Properties predicted by machine learning for materials that may not exist.

A Se antisite on the Cs site (Se_{Cs}) in CsTlSnSe2 in C2/m, #12 was studied in ML-r²SCAN+rVV10 with HSE06 band edges (remark: further charges may be stable), where its E(0/+1) - E_VBM equals 0.31 eV.
Te-Ta-Si glass (25 at.% Ta and 23 at.% Si, balance Te) was studied in ML-r²SCAN+rVV10 (remark: a learned potential made the glass), where its energy of formation equals -0.16 eV per atom.